Machine-learning estimates, not calculations

Within ML-estimated HSE06, Zn-site Ti paired with S-site Cl in zincblende zinc(II) sulfide (remark: shallow levels aren't counted) is found to have a (+1/0) level relative to the valence band maximum of 2.8 eV. Within surrogate HSE06, a Be interstitial paired with In-site Hf in ZB indium(III) phosphide is found to have a binding energy (energy cost of separating the pair) for Hf_In⁺¹ + Be_i⁰ ⇌ (Hf_In–Be_i)⁺¹ of 0.3 eV. Within estimated HSE06, a Fe interstitial paired with N-site As in wurtzite gallium(III) nitride (remark: shallow levels aren't counted) is found to have a (+3/+2) level relative to the valence band maximum of 0.18 eV. Ca-site W paired with F-site O in calcium fluoride [No. 225] was studied in ML-predicted HSE06, where its binding energy (energy cost of separating the pair) for O_F⁻¹ + W_Ca⁻² ⇌ (O_F–W_Ca)⁻³ equals -0.32 eV. Ti interstitial migration in polar orthorhombic hafnium dioxide [No. 29] (neutral charge state) was studied in estimated r2SCAN, where its migration barrier equals 2.28 eV. Ti on Si's site next to vanadium (V, which isn't a vacancy) on Si's site in 4H-SiC [P63mc] was studied in ML-estimated HSE06, where its binding energy (energy cost of separating the pair) for Ti_Si⁰ + vanadium_Si⁺¹ ⇌ (Ti_Si–vanadium_Si)⁺¹ equals 0.19 eV. N on O's site next to Sr on Ti's site in rutile TiO2 [P42/mnm] was studied in surrogate HSE06 (remark: shallow levels aren't counted), where its (+2/−3) level relative to the valence band maximum equals 1.78 eV. Within surrogate HSE06, Y on Mg's site next to interstitial Ni in MgO [Fm-3m] is found to have a binding energy (energy cost of separating the pair) for Fermi level at the conduction band minimum of 0.69 eV. Within estimated HSE06, O-site Te paired with Zr-site Si in monoclinic zirconium oxide is found to have a binding energy (energy cost of separating the pair) for Si_Zr⁰ + Te_O⁺² ⇌ (Si_Zr–Te_O)⁺² of 2.15 eV. Substitutional Zn paired with substitutional In in c-silicon was studied in surrogate HSE06, where its binding energy (energy cost of separating the pair) for Fermi level in the middle of the gap equals 0.84 eV. Al-site Si paired with Al-site Be in alpha-aluminium oxide was studied in surrogate HSE06, where its binding energy (energy cost of separating the pair) for Be_Al⁰ + Si_Al⁺¹ ⇌ (Be_Al–Si_Al)⁺¹ equals 0.24 eV. W interstitial migration in α-quartz germanium oxide [No. 152] (3+ charge state) was studied in surrogate HSE06, where its migration barrier equals 1.49 eV. La-site Zr paired with La-site Mg in A-lanthanum(III) oxide was studied in estimated HSE06, where its binding energy (energy cost of separating the pair) for Fermi level in the middle of the gap equals 0.38 eV. C on O's site next to Mo on Ga's site in β-Ga2O3 [C2/m] was studied in ML-HSE06 (remark: shallow levels aren't counted), where its (+2/+1) level's depth below the conduction band minimum equals 2.09 eV. W-site Ta paired with S-site F in 2H-tungsten disulphide [No. 194] was studied in estimated HSE06, where its binding energy (energy cost of separating the pair) for F_S⁺¹ + Ta_W⁻¹ ⇌ (F_S–Ta_W)⁰ equals 0.96 eV. Within surrogate HSE06, a C interstitial paired with substitutional Si in diamond-cubic germanium [No. 227] is found to have a binding energy (energy cost of separating the pair) for Si_Ge⁰ + C_i⁰ ⇌ (Si_Ge–C_i)⁰ of 0.52 eV. Within estimated HSE06, Hf-site Sc paired with Si-site Mg in hafnium orthosilicate [No. 141] is found to have a binding energy (energy cost of separating the pair) for Fermi level in the middle of the gap of -0.71 eV. Si-site Zn paired with Si-site Be in beta-silicon nitride was studied in ML-estimated HSE06 (remark: shallow levels aren't counted), where its (−2/−3) level relative to the valence band maximum equals 2.19 eV. Zr-site Ti paired with Hf-site Sr in HZO [No. 7] (an ordered alloy) was studied in surrogate HSE06 (remark: shallow levels aren't counted), where its (0/−2) level relative to the valence band maximum equals 1.33 eV. A Li interstitial paired with a missing Zn atom in B4 zinc(II) oxide was studied in estimated HSE06 (remark: shallow levels aren't counted), where its acceptor ionization energy (0/−1) equals 0.41 eV. Within ML-HSE06, Sn-site Zn paired with Sn-site Sc in rutile stannic oxide [No. 136] is found to have a binding energy (energy cost of separating the pair) for Fermi level at the valence band maximum of 0.79 eV. Al-site Y paired with Al-site W in wurtzite aluminum nitride was studied in ML-HSE06, where its binding energy (energy cost of separating the pair) for Fermi level at the conduction band minimum equals 0.5 eV. Within ML-predicted HSE06, the Mn–vacancy pair moving on the Y sublattice in rhombohedral yttrium oxyfluoride [No. 166] (4- charge state) is found to have a migration barrier of 2.83 eV. Within ML-estimated r2SCAN, I interstitial migration in zincblende gallium(III) arsenide [No. 216] (1+ charge state) is found to have a migration barrier of 1.15 eV. A Cl interstitial paired with W-site Al in 2H-tungsten diselenide [No. 194] was studied in ML-estimated HSE06, where its binding energy (energy cost of separating the pair) for Al_W⁻² + Cl_i⁺¹ ⇌ (Al_W–Cl_i)⁻¹ equals 1.56 eV. Within ML-r2SCAN, Zn migration by the interstitial mechanism in Cu2O [Pn-3m] (cuprite, charge +2) is found to have a migration barrier of 0.33 eV. Within ML-HSE06, Sr-site Zn paired with Sr-site Ca in antiferrodistortive strontium titanium oxide is found to have a binding energy (energy cost of separating the pair) for Fermi level at the host's own trapped hole's level of -0.04 eV. Within surrogate r2SCAN, Co interstitial migration in hexagonal boron nitride [No. 194] (neutral charge state) is found to have a migration barrier of 0.1 eV. Si interstitial migration in bixbyite yttrium(III) oxide [No. 206] (2+ charge state) was studied in ML-predicted HSE06, where its migration barrier equals 1.79 eV. In-site Zn paired with In-site Nb in c-indium sesquioxide was studied in ML-HSE06, where its binding energy (energy cost of separating the pair) for Fermi level at the host's own trapped hole's level equals -0.11 eV. Within estimated HSE06, Zn-site Sn paired with In-site Ge in IGZO [No. 10] (an ordered alloy) (remark: shallow levels aren't counted) is found to have a (+3/+2) level relative to the valence band maximum of 2.74 eV. Si-site Zr paired with O-site S in disilicon dinitride oxide [No. 36] was studied in ML-HSE06 (remark: shallow levels aren't counted), where its (+1/0) level relative to the valence band maximum equals 1.26 eV.